formula	space group	case	method	remark	result
hexagonal PtSb(101̄1)/orthorhombic gadolinium orthogallate (100) interface	-	-	ML-r2SCAN+rVV10 with HSE06 band edges	this method failed a lab check; 4f levels left out	electron barrier 2.53 eV
glassy Ga₅₃Sb₂₄Se₂₃ (at.%)	-	-	ML-r2SCAN with HSE06's shift	a learned potential made the glass; this method failed a lab check	estimated Tauc gap 0.59 eV
Au in Cu at 400 K	-	-	ML-r2SCAN meta-GGA	-	free energy of segregation to grain boundaries -0.34 eV
GaZnCuS₃	Cm	Ga_Zn	ML-HSE06 hybrid DFT	further charges may be stable	transition level above valence band (+1/0) 1.86 eV